Read every value below as a machine-learned estimate of what the stated method would give, not as a calculation or measurement. Some random noise has been added.

Question: For the Li_i–As_Te complex in CdTe, what is the pair binding energy (neutral pair from neutral constituents, > 0 is attractive) in ML-predicted HSE06 hybrid DFT? Answer: 1.52 eV.
We report the ML-predicted r2SCAN meta-GGA interface segregation energy for N substituting for Ge at the interface of Ge(111) with an overlayer of Yb (remark: an idealized interface) as -1.57 eV.
[ML-predicted HSE06 hybrid DFT] The interstitial binding energy (relative to the existing neutral cluster and a distant neutral interstitial, positive if bound) for one Zn atom in an interstitial position bound to a vacancy with one Te on neighbouring lattice sites in Ge is 4.2 eV.
According to ML-predicted r2SCAN meta-GGA, the segregation energy per atom (most stable interface position minus a position inside the semiconductor) for Be on the Si sublattice at the junction of TaPt2 and Si(001) (remark: an idealized interface) equals -2.09 eV.
In the ML-predicted r2SCAN+rVV10 description of Li(110) on N-terminated Ta2N(-12-11) with 7.8e14 H atoms per square centimetre trapped beneath the film (remark: this method has passed no lab check, and failed one on pairs that react), the work of separation after relaxation is 2.03 J m-2.
Result for the complex formed by a Ni-for-Ge substitution and an O-for-Ge substitution in zinc-blende SiGe (ordered alloy), ML-predicted HSE06 hybrid DFT level, binding energy (positive if they attract) (between neutral defects): 0.51 eV.
System: the (Mg_Si–Sn_Ge) defect complex in zinc-blende Si₀.₅Ge₀.₅ (F4̄3m, no. 216, alloy with ordered site occupancy); functional: ML-predicted HSE06 hybrid DFT; association energy (neutral defects, > 0 is attractive): 0.1 eV.
[ML-predicted r2SCAN meta-GGA] The relaxed film-substrate work of separation for Bi(0001) in contact with β-gallia-structured Ga2O3(100) across an interface containing F impurities at 4.7e14 cm⁻² (remark: not checked against measurements) is about 0.36 J m-2.
